compound	symmetry	system	theory	remark	result
Y₂ZrO₅	Pnma, orthorhombic	antisite Zr on the Y sublattice	ML-DD-RSH-CAM	further charges may be stable	transition level above valence band (+1/0) 5.49 eV
Na2TlGaS4	I-42m	-	ML-HSE06 hybrid DFT	-	predicted band gap 2.21 eV
Ca₂YNi₃	Cmmm, orthorhombic	-	ML-r2SCAN meta-GGA	-	predicted band gap 0.00 eV
Ca₃SiO	Imma, orthorhombic	La at the Ca position, defect formation energy minimized over growth conditions	ML-r²SCAN with HSE06 band edges	further charges may be stable	formation energy with Fermi level in mid gap 0.37 eV
P63/mmc InSe(0001) on R-3m CuAlO2(01-12)	-	-	ML-r²SCAN+rVV10 with HSE06 band edges	-	valence offset (film less substrate) 0.17 eV
V₃Cu	Pm3̄n, cubic	Cu–V antisite pair, charge: 0	ML-r2SCAN meta-GGA	-	energy to exchange two nearby atoms 0.32 eV
a-Si₀.₉₄Al₀.₀₆O₀.₂₈₁N₁.₁₂₆	-	-	ML-r²SCAN+rVV10	a learned potential made the glass	density 2.96 g/cm³
HfSe(101̄0) surface	P6₃/mmc, hexagonal	-	ML-DFT (PBEsol)	-	work function 3.80 eV
Zr3Bi2N2	C2/m	-	ML-r²SCAN+rVV10	-	energy of formation -1.23 eV per atom
palladium silicide (Pd₂Si)	Cmcm, orthorhombic	(010) surface plane	ML-BEEF-vdW, on RPBE's structures	-	adsorption energy of OH by BEEF-vdW -0.34 eV
Na₁₀Si₄O₁₃	R3̄, rhombohedral	Cl at the O position	ML-r²SCAN with HSE06 band edges	further charges may be stable	transition level above valence band (+1/0) 4.55 eV
Y₅PtIn₄(112) surface	P4/mmm, tetragonal	-	ML-RPBE	-	adsorption energy of H by RPBE -0.70 eV
R-3m Pt3Te4(0001) on P-31m CdAs2O6(10-10)	-	-	ML-r²SCAN+rVV10 with HSE06 band edges	this method failed a lab check	electron barrier -0.03 eV
TaSi2 on SiGe(110)	-	-	ML-r²SCAN with HSE06 band edges	this method failed a lab check	electron barrier 0.68 eV
amorphous 33.3Ta₂O₅-51.9MgO-14.8Sc₂O₃ (mol%)	-	-	ML-r2SCAN meta-GGA	a learned potential made the glass	formation energy -3.05 eV/atom
Sc₅Si₃/ZnSe(001)	-	-	ML-r²SCAN with HSE06 band edges	this method failed a lab check	electron barrier 0.66 eV
LaH₂(110)/Sb₂Se₃(101) junction	-	-	ML-r²SCAN+rVV10	this method failed a lab check	work of separation 1.70 J/m²
interface between crystalline MoWC₂ and a-ZrO₂, with 7 interfacial O atoms per nm²	-	-	ML-r2SCAN meta-GGA	a learned potential made the glass	unrelaxed work of separation 2.77 J/m²
Ni3Ti on amorphous SiO2	-	-	ML-r2SCAN meta-GGA	a learned potential made the glass; this method failed a lab check	effective work function 4.19 eV
amorphous 50.5Bi₂O₃-29.7Ta₂O₅-19.8SiO₂ (mol%)	-	-	ML-r²SCAN+rVV10	a learned potential made the glass	formation energy -2.23 eV/atom
hafnium (Hf)	P6₃/mmc, hexagonal	Zr at infinite dilution	ML-r2SCAN meta-GGA	-	heat of solution from its element 0.12 eV
amorphous Hf80La14Si6 oxide	-	-	ML-r²SCAN with HSE06's shift	a learned potential made the glass; this method failed a lab check	predicted Tauc gap 5.58 eV
LaHf2Ti3N8	F-43m	-	ML-r2SCAN meta-GGA	-	energy of formation -1.51 eV per atom
In₀.₃₇₅Ga₀.₆₂₅As₀.₈₇₅Sb₀.₁₂₅–In₀.₅Al₀.₄₃₇₅Ga₀.₀₆₂₅As heterointerface, pseudomorphic on GaSb(001)	-	-	ML-HSE06 with spin–orbit coupling	this method failed a lab check	electron barrier from the first layer into the second 0.44 eV
As₂WO₈	Cm, monoclinic	vanadium at the W position, defect formation energy minimized over growth conditions	ML-r²SCAN with HSE06 band edges	further charges may be stable	formation energy with Fermi level in mid gap 1.27 eV
TaMo₆As₂Se₈S₄	C2/m, monoclinic	-	ML-r²SCAN+U	without LO-TO splitting	top optical phonon 412 cm⁻¹
weberite-type La₃NbO₇	Pnma, orthorhombic	temperature: 300	ML-r2SCAN meta-GGA	-	mean lattice thermal conductivity with one isotope of each element at 300 K by the Boltzmann equation in r2SCAN 1.77 W/(m K)
Mg₁₆Zr₃Ge₈(001) surface	I4/mmm, tetragonal	-	ML-r2SCAN meta-GGA	-	adsorption energy of H2O by r2SCAN -0.71 eV
Cs3SnSeS3	C2/m	(11-1) surface	ML-r2SCAN meta-GGA	-	surface energy 0.15 J/m²
amorphous 68.4SiO₂-17.1Al₂O₃-7.2P₂O₅-7.2Na₂O (mol%)	-	-	ML-r2SCAN meta-GGA	a learned potential made the glass	static dielectric constant 4.89
Na(110) bonded to Zr-terminated orthorhombic perovskite-structured SrZrO₃(010)	-	-	ML-r²SCAN+rVV10	this method failed a lab check	work of separation 0.75 J/m²
PbSr₂S₄	Pnma, orthorhombic	-	ML-r2SCAN meta-GGA	-	electronic permittivity 4.61